According to ML-r2SCAN with HSE06 band edges, P-site S in KBe4P3 (Cmcm) (at the defect's most favorable μ limit) (remark: further charges may be stable) has an energy of defect formation with the Fermi level at the gap centre of 0.64 eV.
According to ML-r2SCAN, CsRbCa2P2S8 (P-1) (temperature: 300) has a r2SCAN-BTE orientationally averaged lattice thermal conductivity at 300 K in the isotopically pure limit of 0.53 W m-1 K-1.
At the ML-HSE06 on a learned potential's paths level, Pr vacancy diffusion in Pr2Sn2O7 (Immm) (ion charge: 3, path: the easiest) shows a migration energy of 2.72 eV.
At the ML-PBEsol level, the (0001) SrPt2O6 surface (P-31m) shows an E_surf of 0.86 J m-2.